{"compound": "orthorhombic La4Ag2ZnY", "space_group": "#44", "method": "ML-r²SCAN", "stiffness coefficient c12 [GPa]": 33}
{"compound": "orthorhombic Zr2MgAu3", "space_group": "#65", "method": "ML-r²SCAN", "stiffness coefficient c12 [GPa]": 92}
{"compound": "cubic Sr2ScInO6", "space_group": "#225", "method": "ML-r²SCAN", "stiffness coefficient c12 [GPa]": 78}
{"compound": "tetragonal Ca2Co6P5", "space_group": "#130", "method": "ML-r²SCAN", "stiffness coefficient c12 [GPa]": 63}
{"compound": "InCa2Ir3", "space_group": "P4/mmm", "method": "ML-r²SCAN", "stiffness coefficient c12 [GPa]": 86}
{"compound": "orthorhombic Pr2MnRh3", "space_group": "#71", "method": "ML-r²SCAN", "stiffness coefficient c12 [GPa]": 86}
{"compound": "triclinic RhRuF6", "space_group": "#2", "method": "ML-r²SCAN", "stiffness coefficient c12 [GPa]": 29}
{"compound": "orthorhombic Li2Ag2AuF11", "space_group": "#29", "method": "ML-r²SCAN", "stiffness coefficient c12 [GPa]": 19}
{"compound": "monoclinic HfZrYFe4As4", "space_group": "#6", "method": "ML-r²SCAN", "stiffness coefficient c12 [GPa]": 85}
{"compound": "tetragonal MgNi2Ga", "space_group": "#123", "method": "ML-r²SCAN", "stiffness coefficient c12 [GPa]": 112}
{"compound": "La6SiSnSbTe3", "space_group": "R-3m", "method": "ML-r2SCAN+rVV10", "stiffness coefficient c12 [GPa]": 28}
{"compound": "trigonal ordered LaPt2In0.5Al0.5", "space_group": "#164", "method": "ML-r²SCAN", "stiffness coefficient c12 [GPa]": 101}
{"compound": "orthorhombic Y2ZnSiAs3Pt3", "space_group": "#64", "method": "ML-r²SCAN", "stiffness coefficient c12 [GPa]": 90}
{"compound": "rhombohedral NbVPbNi9", "space_group": "#160", "method": "ML-r²SCAN", "stiffness coefficient c12 [GPa]": 151}
{"compound": "Ti7N8", "space_group": "P-1", "method": "ML-r²SCAN", "stiffness coefficient c12 [GPa]": 137}
{"compound": "orthorhombic Mg3Ag7Pd", "space_group": "#55", "method": "ML-r²SCAN", "stiffness coefficient c12 [GPa]": 79}
{"compound": "rhombohedral SrRh2V", "space_group": "#166", "method": "ML-r²SCAN", "stiffness coefficient c12 [GPa]": 79}
{"compound": "monoclinic Cs2GaH3P4O14", "space_group": "#14", "method": "ML-r²SCAN", "stiffness coefficient c12 [GPa]": 19}
{"compound": "cubic Sc6Mg2C", "space_group": "#225", "method": "ML-r2SCAN+rVV10", "stiffness coefficient c12 [GPa]": 43}
{"compound": "tetragonal CaZr5Al5Ga", "space_group": "#141", "method": "ML-r²SCAN", "stiffness coefficient c12 [GPa]": 56}
{"compound": "cubic Au7Ga", "space_group": "#225", "method": "ML-r²SCAN", "stiffness coefficient c12 [GPa]": 141}
{"compound": "monoclinic PuCl4", "space_group": "#14", "method": "ML-r2SCAN+rVV10", "stiffness coefficient c12 [GPa]": 15}
{"compound": "hexagonal Nb7C3", "space_group": "#186", "method": "ML-r²SCAN", "stiffness coefficient c12 [GPa]": 164}
{"compound": "Mg3Ga2Ni15", "space_group": "Cmcm", "method": "ML-r²SCAN", "stiffness coefficient c12 [GPa]": 130}